{"compound": "Ca2AgTaO6", "space_group": "P21/m", "method": "ML-r2SCAN shifted to the HSE06 gap", "onset of direct absorption at 10 per μm [eV]": 2.1}